Surrogate-model predictions

Pmmn Ag3Sn(100)/Fddd TiSi2(111) | ML-predicted r²SCAN+rVV10 | work of separation: 1.38 J/m²
Mo(110) coating on GaN(11−20) | ML-predicted r²SCAN+rVV10 (remark: this method failed its lab check) | work of separation: 2.97 J/m²
P4/nmm BaHBr(001) on P-6m2 GaSe(0001) | ML-predicted r²SCAN+rVV10 | work of separation: 0.21 J/m²
I-42d AgInSe2(103)/F-43m ZnTe(110) | ML-predicted r²SCAN+rVV10 | work of separation: 0.42 J/m²